Te0.51As0.34Sb0.15 glass by ML-r2SCAN+rVV10 (remark: a learned potential made the glass) => Young's modulus E 20.7 GPa
amorphous Ta53Zr47 oxide by ML-r2SCAN+rVV10 (remark: a learned potential made the glass) => Young's modulus E 112 GPa
amorphous P38Fe37Si25 oxide by ML-r2SCAN+rVV10 (remark: a learned potential made the glass) => Young's modulus E 59 GPa
Al0.86Zr0.08Si0.06O1.57 glass by ML-r2SCAN+rVV10 (remark: a learned potential made the glass) => Young's modulus E 153 GPa
amorphous In78Sn17Ga5 oxide by ML-r2SCAN+rVV10 (remark: a learned potential made the glass) => Young's modulus E 112 GPa
titanium tungsten oxynitride glass (Ti0.84W0.16O0.445N1.144) by ML-r2SCAN+rVV10 (remark: a learned potential made the glass) => Young's modulus E 158 GPa
Si0.66Na0.21Al0.13O1.62 glass by ML-r2SCAN+rVV10 (remark: a learned potential made the glass) => Young's modulus E 61 GPa
Y0.66Si0.27B0.07O1.64 glass by ML-r2SCAN+rVV10 (remark: a learned potential made the glass) => Young's modulus E 101 GPa